Machine-learning estimates, not calculations

According to ML-predicted r²SCAN+rVV10, Pb3O4 (100) (Pbam) with a SnSe2 (0001) (P-3m1) overlayer has a work of separation of 0.2 J/m².